# Properties predicted by machine learning for real and hypothetical materials

When β-Al0.75Ga1.25O3/β-Al1.25Ga0.75O3 on β-Al0.5In0.25Ga1.25O3(010) is calculated with an ML model of a dielectric-dependent hybrid + spin-orbit coupling (remark: this method failed a lab check), the VBO (β-Al0.75Ga1.25O3 − β-Al1.25Ga0.75O3) is 0.09 eV. When interstitial H (H_i) in double perovskite WMgCa2O6 is calculated with ML-HSE06 (remark: further charges may be stable), the transition level ε(0/-1) measured from the VBM is 4.68 eV. We ran ML-r2SCAN+rVV10 on SiP4H8 [P21/c] (at 300 K) and found that its κ_lat without phonon-isotope scattering is 1.70 W m⁻¹ K⁻¹. We ran ML-r2SCAN on Ni16Mn16Sc7Mg [I4/mmm] and found that its plasma frequency is 2.41 eV. We ran ML-r2SCAN on Ta2MgO6 [Pbcn] and found that its hole eff. mass is 3.9 m_e. We ran ML-r2SCAN+rVV10 with HSE06 band edges on As on Se's site in Ge4Se9 [Pca21] (remark: further charges may be stable) and found that its transition level ε(+1/0) measured from the VBM is 0.73 eV. When a (010)-oriented surface of PdBi24Sb7O48 [P1] is calculated with ML-r2SCAN+rVV10, the surface formation energy is 0.50 J/m2. We ran ML-HSE06 on a learned potential's paths on interstitial Cd (Cd_i) diffusion in CdSe [Fm-3m] (ion charge: 2, path: the easiest) and found that its migration energy barrier is 0.27 eV.